interface between ScIr2 and GaN (10-10) by ML-r2SCAN with HSE06 band edges (remark: this method failed a lab check) → Schottky barrier Φ_n 1.29 eV
interface between Sc3FeC4 and AlSb (001) by ML-r2SCAN with HSE06 band edges (remark: this method failed a lab check) → Schottky barrier Φ_n 0.76 eV
interface between HfGa3 and AlN (0001) by ML-r2SCAN with HSE06 band edges (remark: this method failed a lab check) → Schottky barrier Φ_n 2.45 eV
interface between TiIr and AlN (0001) by ML-r2SCAN with HSE06 band edges (remark: this method failed a lab check) → Schottky barrier Φ_n 2.88 eV